Estimates, from a fitted model

For each compound: ML-estimated C11 [GPa]; ML-estimated Debye temperature Θ_D [kelvins]; ML-estimated bulk modulus [GPa]
ordered K0.5Cs0.5Cl, 37.9 180 17.1
CrCoCu, 239 440 164
Nb-Mo compound Nb0.29Mo0.71, 395 410 236
TiTe2S8, 43.9 210 19.0
Mo-Nb-Ta compound MoNbTa (space group Im-3m), 337 310 221
Rb2PrAgCl6, 43.6 170 24.1
iron iodide (FeI3), 24.7 120 12.8
SiCu3, 215 390 145
V-Bi compound V3Bi, 246 300 141
scandium iodide (ScI3), 30.7 130 13.9
Tb6Ti6Mo2Se2S23, 125 320 77
Co-Ir compound CoIr3, 467 390 310
Ti-Nb compound Ti0.16Nb0.84 (space group Im-3m), 214 270 156
Ag-Ga-Mn compound Ag2GaMn, 98 220 89
K8Re3I2Br18, 21.4 130 14.0
Cu23Te6, 122 230 82